{"compound": "tetragonal Sn2O2I", "space_group": "I4/mmm, No. 139", "system": "(105)-oriented surface", "method": "ML-r2SCAN meta-GGA", "WF [eV]": 4.77}
{"compound": "tetragonal Pu2Te3", "space_group": "P42/nmc, No. 137", "system": "(103)-oriented surface", "method": "ML-r2SCAN meta-GGA", "WF [eV]": 4.41}
{"compound": "tetragonal PtCdSi", "space_group": "P4/nmm, No. 129", "system": "(112)-oriented surface", "method": "ML-r2SCAN meta-GGA", "WF [eV]": 4.59}
{"compound": "TiV2Mo6", "space_group": "P-31m", "system": "(2-1-12) surface", "method": "ML-r2SCAN meta-GGA", "WF [eV]": 4.00}
{"compound": "rhombohedral VB3", "space_group": "R-3m, No. 166", "system": "(10-11)-oriented surface", "method": "ML-r2SCAN meta-GGA", "WF [eV]": 5.66}
{"compound": "MgPdBi2", "space_group": "Pmn21", "system": "(010) surface", "method": "ML-r2SCAN+rVV10", "WF [eV]": 4.21}
{"compound": "trigonal B2ScO3", "space_group": "P-3m1, No. 164", "system": "(01-14)-oriented surface", "method": "ML-r2SCAN+rVV10", "WF [eV]": 3.62}
{"compound": "CeMo6S8", "space_group": "R-3", "system": "(01-12) surface", "method": "ML-r2SCAN meta-GGA", "WF [eV]": 5.03}
{"compound": "orthorhombic Ca5Sc5Nb2Ru12", "space_group": "Imm2, No. 44", "system": "(010)-oriented surface", "method": "ML-r2SCAN+rVV10", "WF [eV]": 3.28}
{"compound": "hexagonal LaYGe3", "space_group": "P63/mmc, No. 194", "system": "(11-20)-oriented surface", "method": "ML-r2SCAN meta-GGA", "WF [eV]": 3.94}
{"compound": "Rh5In3", "space_group": "R-3m", "system": "(11-20) surface", "method": "ML-r2SCAN meta-GGA", "WF [eV]": 4.61}
{"compound": "tetragonal Ba2LaMg2", "space_group": "P4/mmm, No. 123", "system": "(102)-oriented surface", "method": "ML-r2SCAN meta-GGA", "WF [eV]": 2.68}
{"compound": "orthorhombic Ni4IrSi", "space_group": "Pnma, No. 62", "system": "(011)-oriented surface", "method": "ML-r2SCAN meta-GGA", "WF [eV]": 4.77}
{"compound": "cubic Co2TiIn", "space_group": "Fm-3m, No. 225", "system": "(331)-oriented surface", "method": "ML-r2SCAN meta-GGA", "WF [eV]": 4.07}
{"compound": "ReRhIr2", "space_group": "Cmcm", "system": "(110) surface", "method": "ML-r2SCAN+rVV10", "WF [eV]": 5.06}
{"compound": "orthorhombic MgCuHgSe3", "space_group": "Imm2, No. 44", "system": "(130)-oriented surface", "method": "ML-r2SCAN+rVV10", "WF [eV]": 5.68}
{"compound": "orthorhombic V5Mo4B2", "space_group": "Cmmm, No. 65", "system": "(170)-oriented surface", "method": "ML-r2SCAN meta-GGA", "WF [eV]": 4.42}
{"compound": "monoclinic ZrAg3Si", "space_group": "C2/m, No. 12", "system": "(001)-oriented surface", "method": "ML-r2SCAN meta-GGA", "WF [eV]": 4.19}
{"compound": "tetragonal La2Ir2Sn", "space_group": "P4/mbm, No. 127", "system": "(201)-oriented surface", "method": "ML-r2SCAN+rVV10", "WF [eV]": 3.27}
{"compound": "orthorhombic ZrSI", "space_group": "Pmmn, No. 59", "system": "(102)-oriented surface", "method": "ML-r2SCAN+rVV10", "WF [eV]": 4.67}
{"compound": "monoclinic Ca6In6SnAsPt5", "space_group": "C2/m, No. 12", "system": "(001)-oriented surface", "method": "ML-r2SCAN meta-GGA", "WF [eV]": 3.61}
{"compound": "orthorhombic FeOTe", "space_group": "Cmmm, No. 65", "system": "(110)-oriented surface", "method": "ML-r2SCAN meta-GGA", "WF [eV]": 4.69}
{"compound": "hexagonal LaTi2Al2Cu3Pd10", "space_group": "P6/mmm, No. 191", "system": "(20-21)-oriented surface", "method": "ML-r2SCAN meta-GGA", "WF [eV]": 4.24}
{"compound": "monoclinic Ta2Si (ditantalum silicide)", "space_group": "P2/m, No. 10", "system": "(001)-oriented surface", "method": "ML-r2SCAN meta-GGA", "WF [eV]": 4.47}